Output of a DFT surrogate for real and hypothetical materials (not first-principles results):

Within ML-DFT-r2SCAN, melt-quenched amorphous silicon yttrium aluminum oxynitride (Si0.51Y0.3Al0.19O1.276N0.319) (remark: a learned potential made the glass) is found to have a static relative permittivity of 10.
melt-quenched amorphous Se0.66Ag0.19Te0.15 was studied in ML-DFT-r2SCAN (remark: a learned potential made the glass), where its static relative permittivity equals 22.
melt-quenched amorphous Se0.69Ge0.2Te0.11 was studied in ML-DFT-r2SCAN (remark: a learned potential made the glass), where its static relative permittivity equals 10.
melt-quenched amorphous As0.4Se0.35S0.18Ge0.07 was studied in ML-DFT-r2SCAN (remark: a learned potential made the glass), where its static relative permittivity equals 10.
melt-quenched amorphous Se0.46Te0.38Ge0.16 was studied in ML-DFT-r2SCAN (remark: a learned potential made the glass), where its static relative permittivity equals 16.
Within ML-DFT-r2SCAN, amorphous Al65Zr35 oxide (remark: a learned potential made the glass) is found to have a static relative permittivity of 14.
Within ML-DFT-r2SCAN, amorphous Si16As73Te11 (remark: a learned potential made the glass) is found to have a static relative permittivity of 15.
amorphous Mo73Zr27 oxide was studied in ML-DFT-r2SCAN (remark: a learned potential made the glass), where its static relative permittivity equals 14.